Output of a DFT surrogate for known or invented materials:

| compound | method | remark | result |
|---|---|---|---|
| Ge/Hg0.1875Zn0.5625Mg0.25S heterostructure, coherently strained to (001)-oriented Si0.4375Ge0.5625 | ML-HSE06 + SOC | this method failed a lab check | valence band step from Hg0.1875Zn0.5625Mg0.25S to Ge 2.04 eV |
| InxGa1−xAs (x = 0.25)/AlxGa1−xP (x = 0.25) heterostructure, coherently strained to (001)-oriented GaAs | ML-HSE06 + SOC | this method failed a lab check | valence band step from Al0.25Ga0.75P to In0.25Ga0.75As 0.54 eV |
| CdTe/CdS0.0625Te0.9375 on CdSe0.1875Te0.8125(110) | ML-HSE06 + SOC | this method failed a lab check | valence band step from CdS0.0625Te0.9375 to CdTe 0.05 eV |
| In0.5Al0.5As/InP on GaAs(001) | ML-HSE06 + SOC | this method failed a lab check | valence band step from InP to In0.5Al0.5As 0.20 eV |
| GaSb/ZnxMg1−xTe (x = 0.9375) heterostructure, coherently strained to (001)-oriented GaSb | ML-HSE06 + SOC | this method failed a lab check | valence band step from Zn0.9375Mg0.0625Te to GaSb 0.78 eV |
| GaSb/InP1−xSbx (x = 0.6875) heterostructure, coherently strained to (001)-oriented In0.25Al0.75Sb | ML-HSE06 + SOC | this method failed a lab check | valence band step from InP0.3125Sb0.6875 to GaSb 0.18 eV |
| Zn0.5Cd0.25Mg0.25S0.6875Se0.3125/InxGa1−xAs (x = 0.75) heterostructure, coherently strained to (001)-oriented GaAs | ML-HSE06 + SOC | this method failed a lab check | valence band step from In0.75Ga0.25As to Zn0.5Cd0.25Mg0.25S0.6875Se0.3125 -1.66 eV |
| AlAs/Zn0.9375Mg0.0625S0.3125Se0.6875 heterostructure, coherently strained to (001)-oriented In0.125Ga0.875As | ML-HSE06 + SOC | this method failed a lab check | valence band step from Zn0.9375Mg0.0625S0.3125Se0.6875 to AlAs 0.60 eV |
| GaAs1−xSbx (x = 0.625)/GaAs1−xSbx (x = 0.8125) heterostructure, coherently strained to (001)-oriented GaAs | ML-HSE06 + SOC | this method failed a lab check | valence band step from GaAs0.1875Sb0.8125 to GaAs0.375Sb0.625 -0.18 eV |
| GaAs/Cd0.125Mg0.875S0.4375Se0.5625 heterostructure, coherently strained to (001)-oriented InP | ML-HSE06 + SOC | this method failed a lab check | valence band step from Cd0.125Mg0.875S0.4375Se0.5625 to GaAs 1.95 eV |
| In0.1875Al0.5625Ga0.25Sb/ZnSe heterostructure, coherently strained to (001)-oriented Ge0.9Sn0.1 | ML-HSE06 + SOC | this method failed a lab check | valence band step from ZnSe to In0.1875Al0.5625Ga0.25Sb 1.70 eV |
| Si1−xGex (x = 0.28125)/Al0.75Ga0.25As0.875P0.125 heterostructure, coherently strained to (001)-oriented GaAs | ML-HSE06 + SOC | this method failed a lab check | valence band step from Al0.75Ga0.25As0.875P0.125 to Si0.71875Ge0.28125 0.54 eV |
| In0.1875Al0.5Ga0.3125Sb/Zn0.75Mg0.25Se0.1875Te0.8125 on Zn0.625Cd0.375Se(001) | ML-HSE06 + SOC | this method failed a lab check | valence band step from Zn0.75Mg0.25Se0.1875Te0.8125 to In0.1875Al0.5Ga0.3125Sb 1.02 eV |
| In0.125Al0.875P/Si0.75Ge0.25 on Si0.75Ge0.25(001) | ML-HSE06 + SOC | this method failed a lab check | valence band step from Si0.75Ge0.25 to In0.125Al0.875P -0.81 eV |
| AlP/AlAs0.25Sb0.75 on AlP(001) | ML-HSE06 + SOC | this method failed a lab check | valence band step from AlAs0.25Sb0.75 to AlP -1.72 eV |
| InP/In0.375Al0.5625Ga0.0625As heterostructure, coherently strained to (110)-oriented InP | ML-HSE06 + SOC | this method failed a lab check | valence band step from In0.375Al0.5625Ga0.0625As to InP -0.20 eV |
| In0.4375Al0.5Ga0.0625Sb/InxAl1−xAs (x = 0.1875) heterostructure, coherently strained to (110)-oriented In0.5625Ga0.4375Sb | ML-HSE06 + SOC | this method failed a lab check | valence band step from In0.1875Al0.8125As to In0.4375Al0.5Ga0.0625Sb 0.35 eV |
| InxGa1−xAs (x = 0.0625)/ZnSe1−xTex (x = 0.0625) heterostructure, coherently strained to (001)-oriented GaAs | ML-HSE06 + SOC | this method failed a lab check | valence band step from ZnSe0.9375Te0.0625 to In0.0625Ga0.9375As 0.77 eV |
| InAs1−xPx (x = 0.8125)/InxGa1−xP (x = 0.9375) heterostructure, coherently strained to (001)-oriented InP | ML-HSE06 + SOC | this method failed a lab check | valence band step from In0.9375Ga0.0625P to InAs0.1875P0.8125 0.11 eV |
| Si1−xGex (x = 0.875)/InxGa1−xP (x = 0.125) heterostructure, coherently strained to (110)-oriented GaAs | ML-HSE06 + SOC | this method failed a lab check | valence band step from In0.125Ga0.875P to Si0.125Ge0.875 0.85 eV |
| CdS1−xSex (x = 0.9375)/InAs heterostructure, coherently strained to (110)-oriented GaSb | ML-HSE06 + SOC | this method failed a lab check | valence band step from InAs to CdS0.0625Se0.9375 -0.84 eV |
| GaAs/InxAl1−xP (x = 0.6875) heterostructure, coherently strained to (110)-oriented GaAs | ML-HSE06 + SOC | this method failed a lab check | valence band step from In0.6875Al0.3125P to GaAs 0.51 eV |
| In0.5625Al0.4375As0.125Sb0.875/InAs heterostructure, coherently strained to (001)-oriented AlAs | ML-HSE06 + SOC | this method failed a lab check | valence band step from InAs to In0.5625Al0.4375As0.125Sb0.875 0.71 eV |
| MgS/CdS heterostructure, coherently strained to (001)-oriented GaAs | ML-HSE06 + SOC | this method failed a lab check | valence band step from CdS to MgS -1.00 eV |
| AlxGa1−xN (x = 0.0625)/MgxZn1−xO (x = 0.3125) heterostructure, coherently strained to (0001)-oriented ZnO | ML-HSE06 + SOC | this method failed a lab check | valence band step from Mg0.3125Zn0.6875O to Al0.0625Ga0.9375N 0.22 eV |
| Al0.125Ga0.875P/GaP0.9375Sb0.0625 on Al0.6875Ga0.3125P(001) | ML-HSE06 + SOC | this method failed a lab check | valence band step from GaP0.9375Sb0.0625 to Al0.125Ga0.875P -0.32 eV |
| InP/AlxGa1−xSb (x = 0.6875) heterostructure, coherently strained to (001)-oriented InAs | ML-HSE06 + SOC | this method failed a lab check | valence band step from Al0.6875Ga0.3125Sb to InP -0.63 eV |
| Al0.125Ga0.875As0.625P0.375/Al0.0625Ga0.9375As on InP(110) | ML-HSE06 + SOC | this method failed a lab check | valence band step from Al0.0625Ga0.9375As to Al0.125Ga0.875As0.625P0.375 -0.11 eV |
| AlxGa1−xAs (x = 0.5625)/In0.0625Ga0.9375As0.375Sb0.625 heterostructure, coherently strained to (001)-oriented In0.25Ga0.75As | ML-HSE06 + SOC | this method failed a lab check | valence band step from In0.0625Ga0.9375As0.375Sb0.625 to Al0.5625Ga0.4375As -0.97 eV |
| ZnxCd1−xSe (x = 0.4375)/ZnSe1−xTex (x = 0.8125) heterostructure, coherently strained to (110)-oriented ZnTe | ML-HSE06 + SOC | this method failed a lab check | valence band step from ZnSe0.1875Te0.8125 to Zn0.4375Cd0.5625Se -0.64 eV |
| Al0.0625Ga0.9375As0.3125P0.6875/AlxGa1−xAs (x = 0.4375) heterostructure, coherently strained to (001)-oriented GaAs | ML-HSE06 + SOC | this method failed a lab check | valence band step from Al0.4375Ga0.5625As to Al0.0625Ga0.9375As0.3125P0.6875 0.03 eV |
| GaAs1−xPx (x = 0.4375)/In0.0625Al0.9375As0.375P0.625 heterostructure, coherently strained to (001)-oriented InP | ML-HSE06 + SOC | this method failed a lab check | valence band step from In0.0625Al0.9375As0.375P0.625 to GaAs0.5625P0.4375 0.58 eV |